ML estimates for possibly hypothetical materials (not simulated directly)

Task: estimate the ML-r2SCAN result for a-As$_{38}$Sr$_{23}$Se$_{39}$ (remark: a learned potential made the glass).
Answer: static relative permittivity ε$_{r}$ 15

Task: estimate the ML-r2SCAN result for amorphous 25.8In$_{2}$O$_{3}$·47.8ZnO·26.4SnO$_{2}$ (remark: a learned potential made the glass).
Answer: static relative permittivity ε$_{r}$ 15

Task: estimate the ML-r2SCAN result for amorphous 80TeO$_{2}$-14.7SiO$_{2}$-5.3Al$_{2}$O$_{3}$ (mol%) (remark: a learned potential made the glass).
Answer: static relative permittivity ε$_{r}$ 16

Q: What does ML-r2SCAN give for amorphous 77Al$_{2}$O$_{3}$-23TiO$_{2}$ (mol%) (remark: a learned potential made the glass)?
A: The static relative permittivity ε$_{r}$ is 10.

Task: estimate the ML-r2SCAN result for a-W$_{15}$Si$_{15}$Te$_{57}$Se$_{13}$ (remark: a learned potential made the glass).
Answer: static relative permittivity ε$_{r}$ 14

Q: What does ML-r2SCAN give for amorphous 58.4ZnO-15.5Ga$_{2}$O$_{3}$-17.4WO$_{3}$-8.7In$_{2}$O$_{3}$ (mol%) (remark: a learned potential made the glass)?
A: The static relative permittivity ε$_{r}$ is 14.

Task: estimate the ML-r2SCAN result for amorphous 38.9ZnO-36.6GeO$_{2}$-14.3Ga$_{2}$O$_{3}$-10.3WO$_{3}$ (mol%) (remark: a learned potential made the glass).
Answer: static relative permittivity ε$_{r}$ 11

Q: What does ML-r2SCAN give for a-Sb$_{31}$Sc$_{10}$Te$_{29}$S$_{30}$ (remark: a learned potential made the glass)?
A: The static relative permittivity ε$_{r}$ is 33.

Task: estimate the ML-r2SCAN result for amorphous 72.7P$_{2}$O$_{5}$-9.1Ga$_{2}$O$_{3}$-9.1ZnO-9.1MgO (mol%) (remark: a learned potential made the glass).
Answer: static relative permittivity ε$_{r}$ 5.2

Q: What does ML-r2SCAN give for amorphous Ge35Se51S8Te6 (remark: a learned potential made the glass)?
A: The static relative permittivity ε$_{r}$ is 10.

Q: What does ML-r2SCAN give for amorphous Y59Al23P18 oxide (remark: a learned potential made the glass)?
A: The static relative permittivity ε$_{r}$ is 13.

Task: estimate the ML-r2SCAN result for amorphous 70.2ZnO-17Ga$_{2}$O$_{3}$-12.9SnO$_{2}$ (mol%) (remark: a learned potential made the glass).
Answer: static relative permittivity ε$_{r}$ 13